Machine-learning estimates, not calculations

surrogate DFT-HSE06 predicts that a Co–Ge defect pair (Co<sub>i</sub>–Ge<sub>Al</sub>) in wurtzite AlN has a binding energy (positive if they attract) (Fermi level at the valence band's top) of -1.48 eV.